- monoclinic C5H8N4OAs (space group P21/c, no. 14): ML-r²SCAN + SOC valence spin splitting coefficient α 0.000 eV Å